Machine-learning estimates, not calculations

4H-SiC (P63mc), extra, interstitial lithium atom beside silicon substituting for carbon by surrogate HSE06 -> binding energy with the Fermi level at the conduction band's bottom 0.52 eV